Machine-learning estimates, not calculations

According to ML-estimated r²SCAN+rVV10, Fm-3m Ag(100) on Immm Sr2PdO3(001) (remark: this method failed a lab check: work of separation) has a W_sep of 0.7 J m-2.

At the ML-estimated r²SCAN+rVV10 level, Pnma NiSi(001) on Pnma Sr2Si(100) (remark: this method failed a lab check: work of separation) shows a W_sep of 1.9 J m-2.

At the ML-estimated r²SCAN+rVV10 level, the trigonal Te(10-10)/trigonal BaZnO2(10-10) interface shows a W_sep of 0.7 J m-2.

At the ML-estimated r²SCAN+rVV10 level, Fdd2 Ba3P4(010) on Fm-3m BaS(100) shows a W_sep of 0.5 J m-2.

According to ML-estimated r²SCAN+rVV10, the cubic YP(100)/MAX-phase Zr2InN(0001) interface has a W_sep of 2.6 J m-2.

According to ML-estimated r²SCAN+rVV10, I4/mcm Ta2Si(112) on P212121 GeF2(101) (remark: this method failed a lab check: work of separation) has a W_sep of 2.5 J m-2.

According to ML-estimated r²SCAN+rVV10, the cubic VH2(110)/tetragonal SnF4(001) interface (remark: this method failed a lab check: work of separation) has a W_sep of 1.7 J m-2.

According to ML-estimated r²SCAN+rVV10, the η′-Cu6Sn5(110)/tetragonal Mn2Au(103) interface has a W_sep of 2.1 J m-2.

According to ML-estimated r²SCAN+rVV10, the cubic ZrIr3(100)/tetragonal TiAl3(112) interface has a W_sep of 5.2 J m-2.

At the ML-estimated r²SCAN+rVV10 level, Ce(111) on Si-terminated La2SiO5(010) (remark: this method failed a lab check: a work of adhesion's change between two substrates) shows a W_sep of 1.3 J m-2.

At the ML-estimated r²SCAN+rVV10 level, Cmcm Hf3AlN(010) on Fddd TiSi2(010) shows a W_sep of 3.8 J m-2.

At the ML-estimated r²SCAN+rVV10 level, the B2 ErMg(100)/hexagonal Dy(10-10) interface shows a W_sep of 2.2 J m-2.

According to ML-estimated r²SCAN+rVV10, NiAl(110) on β-gallia-type Al2O3(100) (remark: this method failed a lab check: a work of adhesion's change between two substrates) has a W_sep of 0.5 J m-2.

At the ML-estimated r²SCAN+rVV10 level, the loellingite FeAs2(001)/rocksaline MgMoN2(10-10) interface shows a W_sep of 2.1 J m-2.

According to ML-estimated r²SCAN+rVV10, the tetragonal SnO2(110)/orthorhombic Ba2ZnAs2(010) interface has a W_sep of 1.3 J m-2.

At the ML-estimated r²SCAN+rVV10 level, C2/c Ta2O5(110) on Fdd2 PtF4(010) shows a W_sep of 0.8 J m-2.

At the ML-estimated r²SCAN+rVV10 level, the cubic VN(100)/half-Heusler LiAlGe(110) interface (remark: this method failed a lab check: work of separation) shows a W_sep of 1.2 J m-2.

According to ML-estimated r²SCAN+rVV10, CuAu(101) on YVO4(100) (remark: this method failed a lab check: a work of adhesion's change between two substrates) has a W_sep of 0.7 J m-2.

At the ML-estimated r²SCAN+rVV10 level, the α-Ti3SiC2(0001)/monoclinic HfZrO4(001) [ferroelectric hafnia (100)] interface (remark: this method failed a lab check: work of separation) shows a W_sep of 3.3 J m-2.

According to ML-estimated r²SCAN+rVV10, the rutile IrO2(100)/hexagonal WC(10-11) interface has a W_sep of 4.2 J m-2.

According to ML-estimated r²SCAN+rVV10, P4/nmm InBi(001) on F-43m DyNiSb(110) (remark: this method failed a lab check: work of separation) has a W_sep of 1 J m-2.

At the ML-estimated r²SCAN+rVV10 level, the hexagonal PtSn(10-11)/rhombohedral MgAl2Se4(0001) interface (remark: this method failed a lab check: work of separation) shows a W_sep of 0.6 J m-2.

At the ML-estimated r²SCAN+rVV10 level, P63/mmc Tm(0001) on R-3m Ge4As2Te7(0001) (remark: this method failed a lab check: work of separation) shows a W_sep of 2.1 J m-2.

At the ML-estimated r²SCAN+rVV10 level, P-62m Pd2Si(0001) on C2/m Pt3Si(11-1) shows a W_sep of 3.2 J m-2.